Estimates, from a fitted model

Columns: ML-estimated Debye temperature Θ_D [kelvins]; ML-estimated melting point [kelvin]; ML-estimated hardness [GPa]; ML-estimated thermal expansion coefficient α [10⁻⁶/K]; ML-estimated formation enthalpy [eV per atom]
Sr2Al3(AsO)2 is 333, 1687, 5.7, 12.2, -1.80
Cu2Ag9C2N3O6 is 188, 896, 1.8, 19.6, -0.23
La2Ir2O7 is 391, 1832, 10, 8.4, -2.30
SrNa2As2 (I4/mmm, #139) is 263, 1242, 2.3, 25.1, -0.79
LuCu4Pt is 272, 1478, 6.1, 14.0, -0.38
BaCd3Ru4O12 is 411, 1535, 10, 8.7, -1.46
NdFeSb is 254, 1692, 4.2, 12.9, -0.73
TiIr2C2 is 339, 1847, 13, 6.9, -0.26
Ca8Pd2RuO14 is 445, 1850, 7.8, 11.7, -2.45
Cr1.8GeCFe0.2 is 507, 1546, 4.4, 11.1, -0.13
Fe2.64Ge0.94Si0.06Te2 (P63/mmc, #194) is 217, 1106, 3.1, 15.1, -0.17
MgCo2P2 is 465, 1483, 7.6, 12.3, -0.63
TaCoS2 is 307, 1534, 5.7, 10.7, -0.93
KAlSi is 353, 1105, 3.0, 20.2, -0.20
AlGePt is 263, 1384, 5.1, 10.5, -0.66
Nb6Ni16P7 is 405, 1678, 9, 10.9, -0.70
LaCaCoO4 is 450, 1971, 7.4, 11.9, -2.79
K3V2P3O12 is 427, 1313, 7.6, 14.4, -2.64
Mg2Bi is 207, 947, 1.4, 20.9, -0.27
Cd2InAgSe4 is 176, 1259, 1.2, 4.0, -0.58
Cd5Fe2 is 224, 910, 1.9, 20.5, 0.13
SrLaHO3 is 338, 1581, 4.7, 12.8, -2.92
BaDy2MnAg2Ge3 is 250, 1496, 4.0, 14.0, -0.61
CaAuSb2 is 190, 1066, 1.8, 17.8, -0.58
B2Cu3Yb is 350, 1445, 9, 12.4, -0.26
W3In14 is 192, 958, 2.4, 12.8, 0.07
BaP is 223, 1529, 2.8, 14.1, -1.18
GdNiGe2 is 314, 1573, 3.6, 12.9, -0.74
SrGa0.45Al0.55Ge is 282, 1292, 3.6, 15.2, -0.55
NaAl4Au2 is 294, 1143, 5.2, 17.0, -0.38
Ce2Re3Ge5 (P4/mnc, #128) is 265, 1780, 6.4, 10.6, -0.50
YInTe is 202, 1561, 2.0, 15.0, -1.07